Machine-learning estimates, not calculations

We ran surrogate r2SCAN+rVV10 on Pm-3m NdZn(100) on I-4 ZnGa2S4(100) (remark: this method failed a lab check: work of separation) and found that its work of separation is 2.1 J/m².
When cubic FeNi₃(111) covered by rhombohedral Sb(0001) is calculated with surrogate r2SCAN+rVV10, the work of separation is 1.78 J/m².
When cubic Ag₂O(100) covered by tetragonal Ca₄Sb₂O(001) is calculated with surrogate r2SCAN+rVV10, the work of separation is 2.24 J/m².
We ran surrogate r2SCAN+rVV10 on TiO₂(100) [P4₂/mnm] covered by rhombohedral RbSmO₂(0001) and found that its work of separation is 0.54 J/m².
When tetragonal HfO₂(100) covered by monoclinic ScTaO₄(010) is calculated with surrogate r2SCAN+rVV10, the work of separation is 1.92 J/m².
We ran surrogate r2SCAN+rVV10 on monoclinic ZrTe₃(001) covered by cubic ScPt₃(100) and found that its work of separation is 1.91 J/m².
When cubic SrZrO₃(100) covered by TaN(112̄0) [P6̄2m] is calculated with surrogate r2SCAN+rVV10 (remark: this method failed a lab check: work of separation), the work of separation is 1.67 J/m².
When Ti-terminated PbTiO₃(100) (tetragonal perovskite type) with a Ba(110) overlayer is calculated with surrogate r2SCAN+rVV10 (remark: this method failed a lab check: a work of adhesion's change between two substrates), the work of separation is 2 J/m².
When orthorhombic TiP₂S₆(100) covered by orthorhombic AuSn₄(001) is calculated with surrogate r2SCAN+rVV10 (remark: this method failed a lab check: work of separation), the work of separation is 0.28 J/m².
When hexagonal PdTe(101̄0) covered by fluorite-type PrH₂(111) is calculated with surrogate r2SCAN+rVV10, the work of separation is 1.37 J/m².
When tetragonal W₂B(211) covered by CrB-type NiB(010) is calculated with surrogate r2SCAN+rVV10, the work of separation is 4.19 J/m².
When monoclinic Sr₂Ru₃O₁₀(100) covered by cubic MgAu(100) is calculated with surrogate r2SCAN+rVV10, the work of separation is 3.3 J/m².